# Surrogate-model predictions for possibly hypothetical materials (not first-principles results)

At the ML-r2SCAN+U+rVV10 level, InGaVF6 (P312) shows an estimated E_g of 2.0 eV.